crystal & symmetry & method & remark & result \\
\hline
Zn4TeSe3 & R3m & ML-hybrid DFT (HSE06) & - & formation enthalpy -0.79 eV per atom \\
NLi4Gd(B2O4)2·Li2O & P2/c & ML-r2SCAN+rVV10 & - & G 45.5 GPa \\
Ca2GeO4 & R-3 & ML-hybrid DFT (HSE06) & - & ε_s 7.4 \\
LaAl0.75Lu0.25O3/PbSn0.25Ti0.75O3 on PbTiO3(001) & - & an ML model of a dielectric-dependent hybrid+SOC & this method failed a lab check & valence band offset ΔE_v (positive if lower in PbSn0.25Ti0.75O3) -0.73 eV \\
silver tin diselenide & No. 166 & ML-hybrid DFT (HSE06) & - & formation enthalpy -0.33 eV per atom \\
Zn3RhGe2 & No. 12 & ML-DFT (r2SCAN) & - & estimated electronic band gap 0.00 eV \\
AlAsO4·H2O & No. 2 & ML-DFT (r2SCAN) & - & conduction-band effective mass 0.48 m_0 \\
Rh2P on an AlN (10-10) substrate & - & ML-r2SCAN with HSE06 band edges & this method failed a lab check & Schottky barrier height for electrons 2.65 eV \\